Q: What does ML-r²SCAN give for YMg2Ag2 in I4/mmm, tetragonal?
A: The bulk modulus K is 61 GPa.